Approximate values from a learned model for possibly hypothetical materials (not first-principles results).

- Cu$_{3}$VS$_{4}$(100) with a Ba$_{2}$PbO$_{4}$(001) overlayer: ML-r²SCAN+rVV10 (remark: this method failed a lab check) ideal work of separation 1.04 J m⁻²
- I4/mmm HfH2(112) on R-3c Al2O3(01-12): ML-r²SCAN+rVV10 (remark: this method failed a lab check) ideal work of separation 1.63 J m⁻²
- Fm-3m Al(110) on R-3c NdAlO3(10-14), fit 2: ML-r²SCAN+rVV10 (remark: this method failed a lab check) ideal work of separation 1.41 J m⁻²
- CsH(100) with an Ag$_{2}$SeO$_{4}$(001) overlayer: ML-r²SCAN+rVV10 (remark: this method failed a lab check) ideal work of separation 0.85 J m⁻²
- Fm-3m Ni(100) on Fm-3m TiN(100), fit 2: ML-r²SCAN+rVV10 (remark: this method failed a lab check) ideal work of separation 2.72 J m⁻²
- Fm-3m Li2S(111) on Pm-3m SrTiO3(110), fit 2: ML-r²SCAN+rVV10 (remark: this method failed a lab check) ideal work of separation 0.54 J m⁻²
- Pm-3m PrHg(100) on I4/mmm Sr2ZnN2(001): ML-r²SCAN+rVV10 (remark: this method failed a lab check) ideal work of separation 1.44 J m⁻²
- Si$_{2}$N$_{2}$O(100) with a Cu(111) overlayer: ML-r²SCAN+rVV10 (remark: this method failed a lab check) ideal work of separation 2.31 J m⁻²
- R-3m RbErO2(0001) on P63/mmc Mg(10-11): ML-r²SCAN+rVV10 (remark: this method failed a lab check) ideal work of separation 0.21 J m⁻²
- InSb(110) with a Cr(110) overlayer: ML-r²SCAN+rVV10 (remark: this method failed a lab check) ideal work of separation 2.16 J m⁻²
- P63/mcm Y5Si3(0001) on Pnma Sr2Ge(001): ML-r²SCAN+rVV10 (remark: this method failed a lab check) ideal work of separation 1.52 J m⁻²
- Y$_{3}$Ge$_{4}$(001) with a SiTe$_{2}$(0001) overlayer: ML-r²SCAN+rVV10 (remark: this method failed a lab check) ideal work of separation 1.47 J m⁻²